These calculated values have been blurred a little, so none is exact.

With the approximate HSE functional, the transition level below conduction band (0/-1) for B on the C site (BC) in 3C-SiC works out to 1.5 eV.
With exchange and correlation described by approximate HSE, the transition level below conduction band (+1/0) for the La–F complex (LaHf–FO) in tetragonal HfSiO4 (#141) is about 7.0 eV.
Approximate HSE predicts the transition level below conduction band (-4/-6) for a zirconium–oxygen divacancy (VZr–VO) in monoclinic ordered Hf0.5Zr0.5O2 (#7, chemically ordered alloy) (remark: v_O–v_Zr(-6) may not be converged) to be 0.3 eV.
System: the Cu–Mg complex (Cu_i–Mg_Hf) in monoclinic HfO2 (#14); functional: approximate HSE; transition level below conduction band (+1/0): 4.33 eV.
Turning to a C monovacancy (VC) in 3C-SiC, the approximate HSE transition level below conduction band (+1/0) amounts to 0.13 eV.
Going by approximate HSE, the transition level below conduction band (+4/+2) for the vacancy–Si complex (VO–SiZn) in wurtzite ZnO (#186) (remark: Si_Zn–v_O(+4) may not be converged) should be 1.17 eV.
Note on the vacancy–Zn complex (VGa–ZnGa) in zinc-blende GaP (#216) (remark: Zn_Ga–v_Ga(-1) can rearrange into a lower defect; the host may rearrange around Zn_Ga–v_Ga(-1); the host may rearrange around Zn_Ga–v_Ga(-2); Zn_Ga–v_Ga can rearrange into a lower defect): transition level below conduction band (-1/-2) with approximate HSE is 0.7 eV.
The transition level below conduction band (+1/0) that approximate HSE assigns to Na on Mg's site next to Ti on Mg's site in MgO (Fm-3m) is 2.70 eV.
The approximate HSE functional places the transition level below conduction band (+1/0) for the Mg–B complex (MgSi–BSi) in 4H-SiC (#186) (remark: B_Si–Mg_Si can rearrange into a lower defect) at 3.01 eV.
Next is the H–Ti complex (H_i–Ti_Si) in β-Si3N4 (remark: some electrons of Ti_Si–H_i(-3) may be the host's own), where approximate HSE puts the transition level below conduction band (-2/-3) at -0.05 eV.
The entry for the H–F complex (H_i–F_i) in quartz (SiO2) (#154) records the approximate HSE transition level below conduction band (0/-2) as about 1.56 eV.
With approximate HSE, the transition level below conduction band (0/-2) for S on O's site next to Sr on Hf's site in monoclinic HfO2 (P21/c) is 3.61 eV.
In the case of C on O's site next to interstitial Cu in α-Al2O3 (R-3c) (remark: C_O–Cu_i(+5) can rearrange into a lower defect; C_O–Cu_i(+5) may not be converged; C_O–Cu_i(+4) may not be converged; the host may rearrange around C_O–Cu_i(+5); a level of C_O–Cu_i may be missing), the transition level below conduction band (+5/+4) from approximate HSE is 6.81 eV.
We report the approximate HSE transition level below conduction band (+5/+3) for the N–Ca complex (NO–CaY) in cubic Y2O3 (#206) (remark: the host may rearrange around Ca_Y–N_O(+5); Ca_Y–N_O(+5) may not be converged) as about 5.94 eV.
Estimated transition level below conduction band (+4/+2) for the N–Mg complex (NO–MgIn) in cubic In2O3 (remark: the host may rearrange around Mg_In–N_O(+4)) (approximate HSE): 2.10 eV.
